Estimated by a model fitted to DFT

Within ML-predicted DFT-HSE06, Mo on Hf's site next to Ti on Hf's site in monoclinic HfO2 (P21/c) (remark: shallow levels aren't counted) is found to have an ε(-/2-) − E_v of 4.77 eV.
A nearest-neighbor Sn_Al–Cl_i pair in α-alumina (R-3c, rhombohedral) was studied in surrogate DFT-HSE06, where its pairing energy (Fermi energy at the conduction band edge, energy cost of separating the pair) equals 0.44 eV.
A nearest-neighbor Sc_Si–Sr_Si pair in low quartz (silica) was studied in estimated DFT-HSE06, where its pairing energy ((Sc_Si-Sr_Si)²⁻ from Sc_Si⁻ + Sr_Si⁻, energy cost of separating the pair) equals -0.02 eV.